# Properties predicted by machine learning for known or invented materials (not simulated directly)

formula	space group	theory	remark	result
TaNb2V3Pd9	I4mm	ML-r2SCAN	-	predicted electronic band gap 0.00 eV
H9C11N4ClO4(1-10)	P-1	ML-r2SCAN+rVV10	-	ionisation energy 5.84 eV
Ca3Ga2P	Fmmm	ML-r2SCAN+rVV10	without LO-TO splitting	highest optical phonon frequency at Γ 303 1/cm
SiMo2As2O7	P1	ML-r2SCAN+U	-	CBM effective mass 1.38 m_0
SiAs2Se5	C2/m	ML-r2SCAN+rVV10	-	formation enthalpy -0.21 eV per atom
Ia-3 La2O3(110) on F-43m BeS(110)	-	ML-r2SCAN+rVV10 with HSE06 band edges	-	valence band offset of La2O3 with respect to BeS -0.89 eV
SnSe(100) [Pnma] contacted by Ta2N(11-2-1) [P-31m]	-	ML-r2SCAN+rVV10 with HSE06 band edges	this method failed a lab check	ΦBn 0.02 eV
Cu3Ag3As2Se2	R32	ML-r2SCAN	-	Drude plasma energy ħΩ_p 2.76 eV
Ga2SeSO2	Cc	ML-r2SCAN+rVV10	-	bulk modulus B 40.0 GPa
Ba3Sm3GaSn9S18	Cmc2_1	ML-r2SCAN	4f levels left out	predicted electronic band gap 1.38 eV
Cu3FeRh4O9	R3m	ML-r2SCAN+U	-	CBM effective mass 7.8 m_0
C2H14Cl4N2O2Co	P-1	ML-HSE06	-	predicted electronic band gap 4.56 eV
Nb4TaSe	P2_1/m	ML-r2SCAN	-	formation enthalpy -0.24 eV per atom
amorphous Al78B16Co6 oxide	-	ML-r2SCAN+rVV10	a learned potential made the glass	per-atom formation energy -3.04 eV per atom
amorphous silicon germanium barium oxide (Si0.48Ge0.31Ba0.21O1.79)	-	ML-r2SCAN+rVV10	a learned potential made the glass	mass density (ρ) 3.61 g/cm³
YSF(0001) [P6_3/mmc] with a GaAs(110) [F-43m] overlayer	-	ML-r2SCAN+rVV10	this method failed a lab check	work of separation 0.57 J/m²
Sc4Si2C	I4/mmm	ML-PBEsol	-	bulk modulus B 98 GPa
AlGaAs2(110) contacted by MoIr	-	ML-r2SCAN with HSE06 band edges	this method failed a lab check	ΦBn 0.73 eV
InSbSi	P2/m	ML-r2SCAN	-	formation enthalpy 0.01 eV per atom
GePr6O4(PO4)4	P-1	ML-HSE06	-	clamped-ion dielectric permittivity ε(∞) 3.36
RhPtCrIn	F-43m	ML-r2SCAN	-	Drude plasma energy ħΩ_p 3.15 eV
Ca3Pd3In	Cmcm	ML-r2SCAN	-	ρ(300 K) 21.0 μΩ-cm
amorphous Zn44Si29Sn17Fe10 oxide	-	ML-r2SCAN+rVV10	a learned potential made the glass	per-atom formation energy -2.13 eV per atom
W3MoSe4S4	P-6m2	ML-HSE06	-	predicted electronic band gap 1.01 eV